Machine-learning estimates, not calculations

hexagonal GaN, Si on Ga's site next to interstitial Be by estimated HSE06 => fixed-charge binding energy for Si_Ga(+1) + Be_i(+2) + 2 e⁻ → Si_Ga–Be_i(+1) -0.2 eV
wurtzite AlN, complex of the N vacancy and a vacancy on the N site by ML-estimated HSE06 (remark: shallow levels aren't counted) => +2/+1 ionization level above the VBM 3.36 eV
polar orthorhombic HfO2, C_O-W_Hf complex by estimated HSE06 => charge-conserving binding energy for C_O(-2) + W_Hf(-2) → C_O–W_Hf(-4) 0.16 eV
4H-SiC, complex of a beryllium atom at an interstitial site and a F_i interstitial by ML-predicted HSE06 => binding energy with pair and constituents neutral 3 eV
orthorhombic NiSi, interstitially diffusing H by ML-r2SCAN => migration energy 0.51 eV
GaSb-I, Se at a site normally held by Sb with one Ti atom in place of a host Ga atom as its nearest neighbour by ML-HSE06 => binding energy (positive if they attract) (Se_Sb(+1) + Ti_Ga(+1) + 2 e⁻ → Se_Sb–Ti_Ga(0)) 0.28 eV
zinc-blende GaAs, Te on the As sublattice in the first coordination shell of a single Si atom replacing Ga by surrogate HSE06 => binding energy (positive if they attract) (Si_Ga(+1) + Te_As(+1) → Si_Ga–Te_As(+2)) -0.51 eV
sphalerite (ZnS), one Al atom in place of a host Zn atom in the first coordination shell of Zr at a site normally held by Zn by ML-HSE06 => complex binding energy for total charge +1 0.16 eV
Si-I, Y substituting for Si next to one Na atom in an interstitial position by ML-predicted HSE06 (remark: shallow levels aren't counted) => +2/+1 level, VBM-referenced 0.01 eV
cuprite Cu2O, single Cr interstitial as a nearest neighbour of the Ga_Cu substitutional defect by ML-estimated HSE06 => binding energy (positive if they attract) (Ga_Cu(0) + Cr_i(0) → Ga_Cu–Cr_i(0)) 0.28 eV
litharge-type SnO, indium atom occupying a tin site beside cadmium substituting for tin by ML-estimated HSE06 => binding energy (attraction positive) for Cd_Sn(0) + In_Sn(-1) → Cd_Sn–In_Sn(-1) 0.07 eV
β-Ga2O3, interstitial K atom as a nearest neighbour of C at a site normally held by Ga by estimated HSE06 (remark: shallow levels aren't counted) => +2/0 level, VBM-referenced 3.9 eV
BAs (F-43m), Te migration by the interstitial mechanism, zinc-blende, charge 0 by estimated r2SCAN => hopping barrier for long-range diffusion 1.82 eV
2H-MoS2 (P63/mmc), O on S's site next to interstitial Cu by surrogate HSE06 => binding energy (positive if they attract) (O_S(0) + Cu_i(-1) → O_S–Cu_i(-1)) 0.25 eV
Al2O3 (C2/m), W(Al) diffusing via V(Al) in charge state 0, θ-phase by estimated HSE06 => migration enthalpy 3.01 eV
diamond, V_C-K_i complex by surrogate HSE06 => neutral complex dissociation energy 7.76 eV
ZrO2, diffusing Al interstitials with charge +1, monoclinic by ML-r2SCAN => migration barrier 2.45 eV
BN (F-43m), nearest-neighbour configuration of one F atom in place of a host N atom and an extra Cl atom between lattice sites by ML-estimated HSE06 (remark: shallow levels aren't counted) => thermodynamic charge transition level (0/-1) from the valence band 4.86 eV
c-In2O3, complex of Fe at an In site and Y at an In site by ML-predicted HSE06 (remark: shallow levels aren't counted) => position of the +1/0 level above the VBM 0.57 eV
hexagonal La2O3, K_La-V_La pair with charge -5 by surrogate r2SCAN => activation energy for migration 1.92 eV
α-quartz SiO2, As at an O site paired with S at an O site by ML-HSE06 (remark: shallow levels aren't counted) => +2/+1 level relative to the VBM 1.51 eV
zinc-blende GaP, Te-on-P substitution as a nearest neighbour of substitutional Se on the P site by surrogate HSE06 => binding energy in the neutral charge state -0.37 eV
HfZrO4 (Pc), one C atom in place of a host Zr atom directly beside substitutional Fe on the Hf site, an ordered alloy by surrogate HSE06 (remark: shallow levels aren't counted) => position of the +3/+2 level above the VBM 0.53 eV
zinc-blende InP, interstitial K atoms carrying total charge +1 by ML-estimated r2SCAN => kinetic barrier to long-range diffusion 1.18 eV